# Surrogate-model predictions (not simulated directly)

With ML-DFT-r2SCAN, we obtain for Co2Mn9Ir (R32) a formation energy of -0.09 eV/atom.